Approximate values from a learned model for possibly hypothetical materials:

monoclinic Ag$_{3}$Bi$_{3}$Te$_{2}$Se$_{4}$(010) surface (No. 12) by ML-RPBE → RPBE-calculated adsorption energy E$_{ads}$ for CO -0.12 eV
orthorhombic Ca$_{3}$Al$_{3}$In$_{8}$(123) surface (No. 71) by ML-RPBE → DFT (RPBE) adsorption energy for H* -0.06 eV
Ca6PN2Br3 (Pm), (11-1) surface by an ML model of the study of adsorption in HSE06+D4 (starting from r²SCAN+rVV10's structures) → HSE06+D4 adsorption energy of sulfur -1.65 eV
cubic MgGa$_{3}$Cu$_{2}$(110) surface (No. 227) by ML-r²SCAN → DFT-r2SCAN NH$_{3}$ adsorption energy -0.89 eV
YIn (C2/m), (20-1) surface by an ML model of the study of adsorption in HSE06 (starting from r²SCAN's structures) → H adsorption energy (HSE06) -0.47 eV
hexagonal Sc$_{3}$In(11-21) surface (No. 194) by an ML model of the study of adsorption in HSE06+D4 (starting from r²SCAN's structures) → CO adsorption energy (HSE06+D4) -3.53 eV
tetragonal PdSb$_{2}$As(001) surface (No. 99) by ML-RPBE → DFT (RPBE) adsorption energy for O* 1.08 eV
Ba6Mo5O20(AsO4) (P-1), (001) surface by ML-RPBE → DFT (RPBE) adsorption energy for N* 1.92 eV
Ba2Ag4Ga3Ge (P-4m2), (100) surface by ML-RPBE → DFT (RPBE) adsorption energy for S* -1.67 eV
cubic UTi$_{4}$S$_{8}$(111) surface (No. 221) by an ML model of the study of adsorption in HSE06 (starting from r²SCAN's structures) → H adsorption energy (HSE06) -0.19 eV
tetragonal ScAg$_{18}$Te$_{12}$Rh$_{2}$(110) surface (No. 139) by ML-r²SCAN → DFT-r2SCAN H$_{2}$O adsorption energy -0.66 eV
rhombohedral NaHf$_{2}$TaC$_{2}$S$_{2}$(0001) surface (No. 166) by ML-RPBE → DFT (RPBE) adsorption energy for H* 0.46 eV
Gd2LiH2 (I4/mmm), (101) surface by ML-RPBE → RPBE-calculated adsorption energy E$_{ads}$ for CO -1.70 eV
cubic Li$_{3}$Pt(111) surface (No. 225) by ML-BEEF-vdW, on RPBE's structures → BEEF-vdW hydrogen adsorption energy E$_{ads}$ -0.47 eV
V2Te3 (P-1), (11-1) surface by an ML model of the study of adsorption in HSE06 (starting from r²SCAN+rVV10's structures) → CO adsorption energy (HSE06) -0.67 eV
NbO-type molybdenum mononitride(100) surface by ML-RPBE → RPBE-calculated adsorption energy E$_{ads}$ for OH -0.61 eV